Neutral V_O in olivine MgFeSiO4 (oxygen chemical potential at its upper limit) was studied in ML-r2SCAN+U, where its energy of formation equals 6.02 eV. Neutral V_Ba in BaCrO4 (space group Cmcm) (barium chemical potential at its upper limit) was studied in ML-r2SCAN+U, where its energy of formation equals 11.70 eV. Within ML-r2SCAN, neutral v_Ru in VRu3 (space group Pm-3m) (ruthenium chemical potential at its upper limit) is found to have an energy of formation of 2.36 eV. Within ML-r2SCAN, neutral V_La in LaCuGe (space group P-6m2) (lanthanum chemical potential at its upper limit) is found to have an energy of formation of 4.30 eV. Neutral V_O in C14H18O2 (space group P-1) (oxygen chemical potential at its upper limit) was studied in ML-r2SCAN, where its energy of formation equals 3.13 eV. Within ML-r2SCAN+rVV10, a neutral Te vacancy in WTeSe (space group P-3m1) (Te-rich) is found to have an energy of formation of 2.54 eV. Neutral V_Cr in Cr3NbN4 (space group Pm-3m) (chromium chemical potential at its upper limit) was studied in ML-r2SCAN, where its energy of formation equals 1.38 eV. A neutral Te vacancy in MgSb2Te4 (space group R-3m) (Te-rich) was studied in ML-r2SCAN+rVV10, where its energy of formation equals 1.75 eV. Within ML-r2SCAN, neutral V_Ru in KSn3RuF3 (space group Pm-3m) (ruthenium chemical potential at its upper limit) is found to have an energy of formation of 2.87 eV. Within ML-r2SCAN, neutral V_C in TiTaCr2C4 (space group P-3m1) (carbon chemical potential at its upper limit) is found to have an energy of formation of 0.03 eV. Within ML-r2SCAN+rVV10, a neutral Te vacancy in CsAg3Te2 (space group C2/m) (Te-rich) is found to have an energy of formation of 1.80 eV. Within ML-r2SCAN+rVV10, neutral V_Te in AgCd2AlTe4 (space group I-42m) (tellurium chemical potential at its upper limit) is found to have an energy of formation of 2.71 eV. Within ML-r2SCAN, neutral V_N in Ta3Cr3N (space group Fd-3m) (nitrogen chemical potential at its upper limit) is found to have an energy of formation of 3.85 eV. Within ML-r2SCAN, neutral V_N in LuHfCN (space group R3m) (nitrogen chemical potential at its upper limit) is found to have an energy of formation of 3.69 eV. Neutral V_O in LaTiO3 (space group Pnma) (oxygen chemical potential at its upper limit) was studied in ML-r2SCAN+U, where its energy of formation equals 6.66 eV. Within ML-r2SCAN, neutral V_Sr in Sr3GaN3 (space group P6_3/m) (strontium chemical potential at its upper limit) is found to have an energy of formation of 5.28 eV. Within ML-r2SCAN, a neutral Be vacancy in BeSiP2 (space group I-42d) (Be-rich) is found to have an energy of formation of 3.92 eV. Neutral V_Sr in Sr2Ca3 (space group Fdd2) (strontium chemical potential at its upper limit) was studied in ML-r2SCAN, where its energy of formation equals 1.07 eV. A neutral O vacancy in AuTi9O15 (space group P-1) (O-rich) was studied in ML-r2SCAN, where its energy of formation equals 5.19 eV. Neutral V_Se in CdPd3Se4 (space group Pm-3n) (selenium chemical potential at its upper limit) was studied in ML-r2SCAN, where its energy of formation equals 2.44 eV. Neutral V_O in Ca2Cr3O8 (space group P-1) (oxygen chemical potential at its upper limit) was studied in ML-r2SCAN, where its energy of formation equals 2.99 eV. Neutral V_O in Na5AgP6O18 (space group P1) (oxygen chemical potential at its upper limit) was studied in ML-r2SCAN, where its energy of formation equals 3.59 eV. Within ML-r2SCAN, neutral V_O in LaYO3 (space group Pnma) (oxygen chemical potential at its upper limit) is found to have an energy of formation of 6.99 eV. Within ML-r2SCAN, neutral V_Mo in NbO-type MoN (molybdenum chemical potential at its upper limit) is found to have an energy of formation of 1.97 eV.